Rough figures, taken from calculations and perturbed at random

Formula & Symmetry & Case & Theory & Remark & Result \\
\hline
Hf0.5Zr0.5O2 in hafnia's polar orthorhombic form, with Hf and Zr in alternate (001) planes & - & La at a site normally held by Zr directly beside Mg substituting for Hf & approximate HSE06 & the host may rearrange around La_Zr–Mg_Hf(+2); the host may rearrange around La_Zr(+1); the host may rearrange around Mg_Hf(+1); a lower state of Mg_Hf(+1) may be missing & binding energy of the pair in charge state +2 0.96 eV \\
rutile GeO2 & - & N_O-V_O pair & approximate HSE06 & - & binding energy (positive if they attract) (Fermi level at the conduction band's bottom) 0.43 eV \\
rutile SnO2 & - & complex of F at a site normally held by O and N occupying one O site at nearest-neighbour separation & approximate HSE06 & F_O–N_O(+5) may not be converged; the host may rearrange around F_O–N_O(+5); N_O(+4) may not be converged; the host may rearrange around N_O(+4) & stabilization energy of the pair in F_O(+1) + N_O(+4) → F_O–N_O(+5) -0.61 eV \\
α-quartz SiO2 & P3221 & V_O-V_Si pair & approximate HSE06 & a lower state of v_O–v_Si(+2) may be missing; v_O–v_Si(+2) may not be converged & +2/0 charge-state transition energy above the VBM 1.81 eV \\
zinc-blende SiGe & F-43m & P atom occupying a Si site beside As in place of one Si atom, an ordered alloy & approximate HSE06 & As_Si–P_Si(+1) can rearrange into a lower defect; As_Si–P_Si can rearrange into a lower defect; P_Si(+1) can rearrange into a lower defect & binding energy in the neutral charge state -0.41 eV \\
Si3N4 & P63/m & diffusing Fe interstitials in the +1 charge state, β-phase, unpaired electrons: 3 & approximate r2SCAN & - & diffusion barrier (along [0 0 1]) 0.43 eV \\
MgO & Fm-3m & N on O's site next to N on O's site & approximate HSE06 & - & (+2/-1) level measured from the valence band maximum 1.88 eV \\
silicon & - & C_Si-Na_i pair & approximate HSE06 & the host may rearrange around C_Si–Na_i(-1) & +1/-1 charge-state transition energy above the VBM 0.72 eV \\
4H-SiC & - & one Ge atom in place of a host Si atom and the Ge_Si substitutional defect side by side & approximate HSE06 & - & binding energy (positive if they attract) (Ge_Si(0) + Ge_Si(0) → Ge_Si–Ge_Si(0)) -0.07 eV \\
InGaZnO4 & P2/m & interstitial F next to a single Hf atom replacing In, an ordered alloy & approximate HSE06 & Hf_In–F_i can rearrange into a lower defect; F_i can rearrange into a lower defect & binding energy (positive if they attract) (Fermi level at mid-gap) 0.23 eV \\
zinc-blende GaAs & - & nearest-neighbour configuration of the H interstitial and substitutional In on the Ga site & approximate HSE06 & - & binding energy (positive if they attract) (between neutral defects) -0.17 eV \\
alpha-Al2O3 & R-3c & Zn_Al substitution paired with substitutional Zr on the Al sublattice & approximate HSE06 & - & 0/-1 level, VBM-referenced 6.67 eV \\
CdTe & F-43m & La_i in the +3 charge state, zinc-blende & approximate r2SCAN & The lowest form's or the saddle's largest moves, in the smaller cell and then in HSE06, add up to over 0.8 Å, so HSE06's value is less sure & migration enthalpy (in all three dimensions) 0.67 eV \\
hexagonal La2O3 & P-3m1 & Si_La substitution paired with silicon in place of one lanthanum atom & approximate HSE06 & the host may rearrange around Si_La–Si_La(-2) & 0/-2 level relative to the VBM 4.84 eV \\
YF3 & Pnma & interstitially diffusing Br in charge state +1, orthorhombic & approximate r2SCAN & - & long-range migration barrier (along [0 1 0]) 1.33 eV \\
monoclinic HfO2 & P21/c & Sc in place of one Hf atom paired with a vacant O site & approximate HSE06 & - & position of the +1/0 level above the VBM 3.78 eV \\
bixbyite Sc2O3 & - & complex of a single N atom replacing O and interstitial H at nearest-neighbour separation & approximate HSE06 & - & energy gain upon N_O(-1) + H_i(-1) → N_O–H_i(-2) -0.09 eV \\
bulk hexagonal BN & - & diffusing Mn interstitials in charge state +2, unpaired electrons: 5 & approximate r2SCAN & - & kinetic barrier to long-range diffusion (within the (0 0 1) plane) 0 eV \\
Ga2O3 & - & Zr on the Ga site paired with a Ga vacancy [-2], β-phase & approximate r2SCAN & r2SCAN's barrier changed by -0.36 eV from the smaller supercell to the larger, so it may not be converged in the cell's size & migration energy (along [0 1 0]) 1.88 eV \\
w-AlN & - & C_N-C_N complex & approximate HSE06 & C_N–C_N(+4) may not be converged; C_N–C_N(+3) may not be converged & +4/+3 charge-state transition energy above the VBM 0.59 eV \\
cubic diamond (C) & - & C monovacancy next to one Al atom in place of a host C atom & approximate HSE06 & - & -1/-2 charge-state transition energy above the VBM 2.45 eV \\
Ge-I & - & V_Ge-F_i pair & approximate HSE06 & - & (+1/0) level measured from the valence band maximum -0.27 eV \\
WSe2 & - & Li interstitial carrying total charge +1, bulk 2H & approximate r2SCAN & - & migration barrier (within the (0 0 1) plane) 0.43 eV \\
monoclinic ZrO2 & P21/c & Cl on the O sublattice directly beside La occupying one Zr site & approximate HSE06 & the host may rearrange around Cl_O(+3); the host may rearrange around La_Zr(+1) & binding energy (positive if they attract) (Cl_O(+3) + La_Zr(+1) → Cl_O–La_Zr(+4)) 0.89 eV \\